Values estimated by a neural network for known or invented materials (not simulated directly)

According to an ML model of a dielectric-dependent hybrid+SOC, the β-Ga2O3/β-Al0.75In0.5Ga0.75O3 heterojunction (substrate: β-In0.25Ga1.75O3(−201)) (remark: this method failed a lab check) has a valence band step from β-Al0.75In0.5Ga0.75O3 to β-Ga2O3 of -0.20 eV.

According to an ML model of a dielectric-dependent hybrid+SOC, β-Al0.75In0.25GaO3/β-Al1.25In0.25Ga0.5O3 on β-Al0.5Ga1.5O3(010) (remark: this method failed a lab check) has a valence band step from β-Al1.25In0.25Ga0.5O3 to β-Al0.75In0.25GaO3 of 0.17 eV.

At the ML model of a dielectric-dependent hybrid+SOC level, the LaScO3/BiSc0.75Ga0.25O3 heterojunction (substrate: AgNbO3(001)) (remark: this method failed a lab check) shows a valence band step from BiGa0.25Sc0.75O3 to LaScO3 of -0.99 eV.

According to an ML model of a dielectric-dependent hybrid+SOC, the Sr0.5Ba0.5HfO3/PbTi0.75Zr0.25O3 heterojunction (substrate: SrTiO3(001)) (remark: this method failed a lab check) has a valence band step from PbZr0.25Ti0.75O3 to Ba0.5Sr0.5HfO3 of -1.39 eV.

At the ML model of a dielectric-dependent hybrid+SOC level, the AgNbO3/KTaO3 heterojunction (substrate: KNb0.75Sb0.25O3(001)) (remark: this method failed a lab check) shows a valence band step from KTaO3 to AgNbO3 of 0.83 eV.

According to an ML model of a dielectric-dependent hybrid+SOC, Ba0.5Sr0.5Hf0.75Ti0.25O3/Sr0.5Pb0.5Sn0.75Ge0.25O3 on SrTiO3(001) (remark: this method failed a lab check) has a valence band step from Sr0.5Pb0.5Sn0.75Ge0.25O3 to Ba0.5Sr0.5Hf0.75Ti0.25O3 of -0.80 eV.

At the ML model of a dielectric-dependent hybrid+SOC level, the CaGe0.25Sn0.75O3/SrSn0.25Hf0.75O3 heterojunction (substrate: SrTiO3(001)) (remark: this method failed a lab check) shows a valence band step from SrHf0.75Sn0.25O3 to CaSn0.75Ge0.25O3 of -0.07 eV.

According to an ML model of a dielectric-dependent hybrid+SOC, the LaScO3/LaSc0.5Al0.5O3 heterojunction (substrate: GdScO3(001)) (remark: this method failed a lab check) has a valence band step from LaAl0.5Sc0.5O3 to LaScO3 of 0.07 eV.

According to an ML model of a dielectric-dependent hybrid+SOC, the NaTaO3/Sr0.5Ba0.5TiO3 heterojunction (substrate: BaSn0.5Ti0.5O3(001)) (remark: this method failed a lab check) has a valence band step from Ba0.5Sr0.5TiO3 to NaTaO3 of -0.34 eV.

According to an ML model of a dielectric-dependent hybrid+SOC, the CaZrO3/Na0.5K0.5TaO3 heterojunction (substrate: SrZrO3(001)) (remark: this method failed a lab check) has a valence band step from K0.5Na0.5TaO3 to CaZrO3 of -0.51 eV.

According to an ML model of a dielectric-dependent hybrid+SOC, the PbHfO3/YLuO3 heterojunction (substrate: SrZr0.5Hf0.5O3(001)) (remark: this method failed a lab check) has a valence band step from YLuO3 to PbHfO3 of 0.31 eV.

At the ML model of a dielectric-dependent hybrid+SOC level, the β-In0.5Al0.5GaO3/β-Ga1.75In0.25O3 heterojunction (substrate: β-Ga2O3(−201)) (remark: this method failed a lab check) shows a valence band step from β-In0.25Ga1.75O3 to β-Al0.5In0.5GaO3 of 0.27 eV.

According to an ML model of a dielectric-dependent hybrid+SOC, the SrHfO3/Sr0.5Pb0.5Hf0.75Sn0.25O3 heterojunction (substrate: KNbO3(001)) (remark: this method failed a lab check) has a valence band step from Sr0.5Pb0.5Hf0.75Sn0.25O3 to SrHfO3 of -1.08 eV.

At the ML model of a dielectric-dependent hybrid+SOC level, the β-Al0.75In0.5Ga0.75O3/β-AlGaO3 heterojunction (substrate: β-Ga2O3(−201)) (remark: this method failed a lab check) shows a valence band step from β-AlGaO3 to β-Al0.75In0.5Ga0.75O3 of 0.49 eV.

According to an ML model of a dielectric-dependent hybrid+SOC, La0.5Bi0.5LuO3/LaLuO3 on SmAlO3(001) (remark: this method failed a lab check) has a valence band step from LaLuO3 to La0.5Bi0.5LuO3 of 0.58 eV.

According to an ML model of a dielectric-dependent hybrid+SOC, the β-Ga0.5Al1.5O3/β-Ga1.25Al0.75O3 heterojunction (substrate: β-Ga2O3(010)) (remark: this method failed a lab check) has a valence band step from β-Al0.75Ga1.25O3 to β-Al1.5Ga0.5O3 of -0.15 eV.

At the ML model of a dielectric-dependent hybrid+SOC level, the β-Al0.75In0.5Ga0.75O3/β-Ga0.75Al1.25O3 heterojunction (substrate: β-Al0.5In0.25Ga1.25O3(010)) (remark: this method failed a lab check) shows a valence band step from β-Al1.25Ga0.75O3 to β-Al0.75In0.5Ga0.75O3 of 0.11 eV.

According to an ML model of a dielectric-dependent hybrid+SOC, the Bi0.5Y0.5GaO3/Sr0.5Ba0.5GeO3 heterojunction (substrate: SrZr0.75Sn0.25O3(001)) (remark: this method failed a lab check) has a valence band step from Ba0.5Sr0.5GeO3 to Y0.5Bi0.5GaO3 of 0.49 eV.

According to an ML model of a dielectric-dependent hybrid+SOC, β-Al1.25In0.25Ga0.5O3/β-Al0.25Ga1.75O3 on β-Al0.25Ga1.75O3(−201) (remark: this method failed a lab check) has a valence band step from β-Al0.25Ga1.75O3 to β-Al1.25In0.25Ga0.5O3 of -0.08 eV.

At the ML model of a dielectric-dependent hybrid+SOC level, the LaScO3/SrTi0.25Zr0.75O3 heterojunction (substrate: KNbO3(001)) (remark: this method failed a lab check) shows a valence band step from SrZr0.75Ti0.25O3 to LaScO3 of 0.31 eV.

According to an ML model of a dielectric-dependent hybrid+SOC, CaSn0.5Ge0.5O3/NaSbO3 on CaZr0.5Ge0.5O3(001) (remark: this method failed a lab check) has a valence band step from NaSbO3 to CaSn0.5Ge0.5O3 of 0.29 eV.

At the ML model of a dielectric-dependent hybrid+SOC level, the CaTiO3/BaTiO3 heterojunction (substrate: KTa0.5Sb0.5O3(001)) (remark: this method failed a lab check) shows a valence band step from BaTiO3 to CaTiO3 of -0.16 eV.

At the ML model of a dielectric-dependent hybrid+SOC level, the KTaO3/BaSnO3 heterojunction (substrate: PbZrO3(001)) (remark: this method failed a lab check) shows a valence band step from BaSnO3 to KTaO3 of 0.49 eV.

According to an ML model of a dielectric-dependent hybrid+SOC, the Y0.5La0.5GaO3/AgSbO3 heterojunction (substrate: Sr0.5Pb0.5TiO3(001)) (remark: this method failed a lab check) has a valence band step from AgSbO3 to La0.5Y0.5GaO3 of -0.80 eV.